ML-r2SCAN gives AsRhSn$_3$ (C2/m) a reflectance (650 nm) of 55 %.
ML-r2SCAN predicts that Al$_2$CaSn$_2$Sr$_2$Zn$_3$ (P6$_3$/mmc) has a reflectance (650 nm) of 57 %.
ML-r2SCAN predicts that Pd$_3$Sb$_4$ScSr$_2$ (P$\bar{4}$m2) has a reflectance (650 nm) of 37 %.
ML-r2SCAN predicts that Co$_2$GaSn (Imm2) has a reflectance (650 nm) of 49 %.